Machine-learning estimates, not calculations

[estimated DFT-HSE06] cubic O3 Y2 (Ia-3), Au hopping between interstitial positions, bixbyite, +3 charge state: migration barrier = 1.44 eV
[ML-predicted DFT-HSE06] monoclinic ordered Hf0.5Zr0.5O2 (Pc), Fe hopping between interstitial positions, ordered ferroelectric, neutral: migration barrier = 1.55 eV
[surrogate DFT-r2SCAN] cubic In2 O3 (Ia-3), Ge hopping between interstitial positions, bixbyite, +4 charge state: migration barrier = 1.48 eV
[surrogate DFT-r2SCAN] cubic As1 Ga1 (F-43m), Re hopping between interstitial positions, zinc-blende, +1 charge state: migration barrier = 1.08 eV
[ML-estimated DFT-r2SCAN] cubic S1 Zn1 (F-43m), V_Zn-mediated Sc_Zn diffusion, zinc-blende, -1 charge state: migration barrier = 1.44 eV
[ML-DFT-HSE06] orthorhombic Hf1 O2 (Pca21), P hopping between interstitial positions, polar orthorhombic, +1 charge state: migration barrier = 1.19 eV
[estimated DFT-r2SCAN] cubic In1 P1 (F-43m), Ge hopping between interstitial positions, zinc-blende, -2 charge state: migration barrier = 1.05 eV
[ML-predicted DFT-HSE06] cubic Cu2 O1 (Pn-3m), Sn hopping between interstitial positions, cuprite, neutral: migration barrier = 0.65 eV
[surrogate DFT-r2SCAN] trigonal Ge1 O2 (P3121), Co hopping between interstitial positions, α-quartz, +3 charge state: migration barrier = 0.62 eV
[ML-predicted DFT-r2SCAN] tetragonal O1 Sn1 (P4/nmm), Si hopping between interstitial positions, tetragonal, neutral: migration barrier = 0.9 eV
[ML-DFT-r2SCAN] cubic As1 B1 (F-43m), Zr hopping between interstitial positions, zinc-blende, neutral: migration barrier = 2.57 eV
[ML-estimated DFT-HSE06] tetragonal O2 Sn1 (P42/mnm), H hopping between interstitial positions, rutile, -1 charge state: migration barrier = 0.72 eV
[ML-DFT-r2SCAN] rhombohedral Al2 O3 (R-3c), Ga hopping between interstitial positions, corundum, -1 charge state: migration barrier = 1.66 eV
[ML-estimated DFT-r2SCAN] tetragonal O4 Si1 Zr1 (I41/amd), Sc hopping between interstitial positions, zircon-type, +3 charge state: migration barrier = 0.52 eV
[ML-estimated DFT-r2SCAN] NiSi (Pnma), K migration by the vacancy mechanism, orthorhombic, on Ni's site, paired with a vacancy of Ni: migration barrier = 2.57 eV
[estimated DFT-r2SCAN] AlAs (F-43m), F migration by the vacancy mechanism, zinc-blende, on As's site, paired with a vacancy of As, charge +1: migration barrier = 2.54 eV
[surrogate DFT-r2SCAN] cubic Se1 Zn1 (F-43m), Ga hopping between interstitial positions, zinc-blende, +1 charge state: migration barrier = 0.92 eV
[ML-DFT-HSE06] hexagonal C1 Si1 (P63mc), Cd hopping between interstitial positions, 4H, +2 charge state: migration barrier = 1.52 eV
[surrogate DFT-r2SCAN] BeO (P63mc), Na migration by the vacancy mechanism, wurtzite, on Be's site, paired with a vacancy of Be, charge -3: migration barrier = 2.37 eV
[surrogate DFT-HSE06] monoclinic O2 Zr1 (P21/c), Mn hopping between interstitial positions, monoclinic, +1 charge state: migration barrier = 2.86 eV
[ML-predicted DFT-HSE06] cubic Mg1 O1 (Fm-3m), B hopping between interstitial positions, rock-salt, +1 charge state: migration barrier = 2.26 eV
[ML-estimated DFT-HSE06] cubic Ga1 P1 (F-43m), Bi hopping between interstitial positions, zinc-blende, +3 charge state: migration barrier = 1.61 eV
[surrogate DFT-r2SCAN] hexagonal Mo1 S2 (P63/mmc), Si hopping between interstitial positions, bulk 2H, +4 charge state: migration barrier = 1.6 eV
[ML-DFT-r2SCAN] CoSi2 (Fm-3m), Ti migration by the vacancy mechanism, fluorite-type, on Si's site, paired with a vacancy of Si: migration barrier = 2.04 eV